Please note that all values here are machine-learned estimates of the indicated method's results, not actual calculations or measurements. Some random noise has been added.

The ML-predicted r2SCAN value of the segregation energy per atom (most stable interface position minus a position inside the semiconductor) for a single S interstitial at the interface that SiGe(110) forms with Nb3Ge (A15) (remark: an idealized interface) is -3.03 eV.
ML-predicted HSE06 | the nearest-neighbour pair of substitutional H on the Si site and an extra Au atom between lattice sites in SiGe (F-43m) | binding energy (cost of moving the two defects far apart, all species neutral) | about 3.00 eV
Density functional theory with ML-predicted r2SCAN+rVV10 puts the relaxed separation work for WC-ended W2C(110) (ζ-Fe2N structure) covered first with 5.8e14 Cl atoms per square centimetre and then with Pd(111) (remark: this method has passed no lab check, and failed one on pairs that react) at 0.6 J/m².
The table lists the ML-predicted r2SCAN impurity-modified work of separation for Cd(0001) bonded to B-ended AlB2(0001) (aluminium diboride structure) with F impurities at 1.8e14 cm⁻² in between (remark: not checked against measurements) as 0.7 J/m2.
For the pair binding strength (energy by which the neutral pair lies below its separate neutral constituents) of silicon containing C substituting for Si and Hf at a site normally held by Si as nearest neighbours, ML-predicted HSE06 yields about 1.3 eV.
The predicted binding energy (separated minus paired, all defects neutral) for an interstitial S atom captured by an empty Si lattice site in α-quartz SiO2, using ML-predicted HSE06, is about 8.22 eV.
The ML-predicted r2SCAN+rVV10 value of the separation energy per unit area (after relaxation, impurity kept on the side that minimizes the energy) for the Ni(001)/O-ended delafossite-type PtCoO2(0001) stack with C at a coverage of 0.62 ML between the layers (remark: this method has passed no lab check, and failed one on pairs that react) is 2.6 J/m².
Going by ML-predicted r2SCAN+rVV10, the impurity-modified work of separation for a film of Pb(001) on caesium chloride-type RuSi(110) with C at 5.6 atoms per nm² at the interface (remark: this method has passed no lab check, and failed one on pairs that react) should be about 1.3 J/m².
The short answer is that the ML-predicted r2SCAN dopant segregation energy for one Pt atom in an interstitial position at an interface site in the ErSi (CrB type)/Ge(110) stack (remark: an idealized interface) is about -2.8 eV.
